Machine-learning estimates, not calculations

Fm-3m Li2Te(111) on Cmcm AgCuS(001); estimated r2SCAN+rVV10; work of separation 0.6 J/m²